ML-r²SCAN+U gives ZnBe4O5 (space group Imm2) a mean electron effective mass of 0.50 m_e. ML-r²SCAN predicts that trigonal barium palladium molybdenum oxide BaPdMoO₆ (space group P312) has a hole mass of 2.53 m_e. ML-r²SCAN gives monoclinic Ta₂Nb₁₂Cr₃Ga₅C₈ (space group P2/m) a formation energy of -0.52 eV/atom. ML-DD-RSH-CAM predicts that a missing oxygen atom in cubic Ba₃Al₂Si₃O₁₂ (space group Ia3̄d) (remark: further charges may be stable) has a transition level above valence band (0/-1) of 7.31 eV. ML-r²SCAN predicts that the HfO₂/crystalline SiWC₂ interface (remark: a learned potential made the glass) has a unrelaxed work of separation of 1.81 J/m². ML-r²SCAN gives Mo–Zr–Al metallic glass (59 at.% Mo, 31 at.% Zr and 10 at.% Al) (remark: a learned potential made the glass) a density of 8.02 g/cm³. ML-HSE06 predicts that orthorhombic MgSnO₂F₂ (space group Pca2₁) has an electronic permittivity of 2.89. ML-r²SCAN+rVV10 predicts that the Cr (110)/PtCoO₂ (011̄2) interface (remark: this method failed a lab check) has a work of separation of 3.60 J/m². ML-r²SCAN predicts that trigonal intermetallic Ho₃Mn₂Co₁₀ (space group P3̄m1) has a plasma frequency of 2.97 eV. ML-r²SCAN+rVV10 predicts that triclinic K₂UNiSnCl₁₀ (space group P1̄) has a mean electron effective mass of 22.6 m_e. ML-r²SCAN+rVV10 with HSE06 band edges predicts that a film of tetragonal CoPt (101) on 6H SiC (101̄0) (remark: this method failed a lab check) has an electron barrier of 1.72 eV. ML-optB86b-vdW gives Y4Sc4In4WAu3 (space group F-43m) a predicted band gap of 0.00 eV.